{"compound": "La(SeO3)2", "space_group": "C2/c", "method": "ML-r²SCAN", "phonon-limited resistivity at 300 K [μΩ cm]": 105}
{"compound": "ZrTe₃(001) [P2₁/m] contact on Bi₂O₂Se(112) [I4/mmm], fit 4", "method": "ML-r2SCAN+rVV10 with HSE06 band edges", "remark": "this method failed a lab check", "electron barrier [eV]": 0.51}
{"compound": "NaF3", "space_group": "P-3c1", "method": "ML-HSE", "predicted band gap [eV]": 4.32}
{"compound": "Ba₂Ir₃O₁₂Sr₅", "space_group": "#74", "system": "(101)-oriented surface", "method": "ML-RPBE", "adsorption energy of H by RPBE [eV]": -0.93}
{"compound": "KLiMnSe2", "space_group": "I-4m2", "system": "(112) surface, from the bulk band edges", "method": "ML-HSE", "ionization energy [eV]": 5.22}
{"compound": "bilayer AgTe2I", "method": "ML-r2SCAN+rVV10", "remark": "this method failed a lab check", "work of separation [J/m²]": 0.316}
{"compound": "Os(0001)/single-layer BiOCl junction", "method": "ML-r2SCAN+rVV10 with HSE06 band edges", "remark": "this method failed a lab check", "electron barrier [eV]": -0.11}
{"compound": "KPd₂Tl₂", "space_group": "#12", "system": "(100)-oriented surface", "method": "ML-r²SCAN", "work function [eV]": 2.46}
{"compound": "Y6Sb2AsTe3", "space_group": "C2/m", "system": "(20-1) surface", "method": "ML-r2SCAN+rVV10", "surface energy [J/m²]": 0.83}
{"compound": "Cl₂HgO₂PbSr", "space_group": "#8", "system": "(001)-oriented surface", "method": "ML-r²SCAN", "ionization energy [eV]": 6.37}
{"compound": "Cl₂₄LiSb₇Te₈Y₆", "space_group": "#1", "method": "ML-HSE", "predicted band gap [eV]": 1.66}
{"compound": "bilayer TiGeTe", "method": "ML-r2SCAN+rVV10", "remark": "this method failed a lab check", "work of separation [J/m²]": 0.462}
{"compound": "Zr3O4NF", "space_group": "Amm2", "method": "ML-HSE", "predicted band gap [eV]": 3.79}
{"compound": "Ni₅Pt₅V₂", "space_group": "#12", "method": "ML-r²SCAN", "bulk modulus [GPa]": 242}
{"compound": "Sr2CuSeO6", "space_group": "I4/mmm", "method": "ML-r²SCAN", "predicted band gap [eV]": 0.56}
{"compound": "Mo₂ScTa", "space_group": "#40", "method": "ML-r2SCAN, quasi-harmonic to first order", "mean linear thermal expansion at 300 K by r2SCAN [10⁻⁶/K]": 6.5}
{"compound": "elemental bismuth-II", "system": "isolated Si impurity", "method": "ML-r2SCAN+rVV10", "heat of solution from its element [eV]": 1.05}
{"compound": "Ni₃Si/CdTe(001) stack", "method": "ML-r²SCAN", "interface energy [J/m²]": 1.32}
{"compound": "ordered Ba₀.₅Ca₀.₅Si₃Pb₂O₉", "space_group": "#13", "system": "interchange of one Pb atom and one Si atom, charge: 0", "method": "ML-r²SCAN", "energy to exchange two nearby atoms [eV]": 2.90}
{"compound": "BrH₂Sc", "space_group": "#164", "method": "ML-r2SCAN+rVV10", "electron effective mass [electron masses]": 1.04}
{"compound": "film of Ir(001) on ZrSi(111) (FeB type)", "method": "ML-r2SCAN+rVV10", "remark": "this method failed a lab check", "work of separation [J/m²]": 5.13}
{"compound": "AlGaNiSe₄", "space_group": "#82", "method": "ML-r2SCAN+rVV10", "mean lattice thermal conductivity with one isotope of each element at 300 K by the Boltzmann equation in r2SCAN [W/(m K)]": 6.9}
{"compound": "PtWY₂", "space_group": "#123", "method": "ML-r²SCAN", "formation energy [eV per atom]": -0.42}
{"compound": "CrB on SiGe(001)", "method": "ML-r2SCAN with HSE06 band edges", "remark": "this method failed a lab check", "electron barrier [eV]": 0.70}